## Bi(0001)/zircon-type ZrSiO₄(100)
ML-r2SCAN+rVV10 results
remark: this method failed a lab check
separation work: 0.36 J/m^2

## Ga(010)/anti-rutile-type Ti₂N(101)
ML-r2SCAN+rVV10 results
remark: this method failed a lab check
separation work: 2.63 J/m^2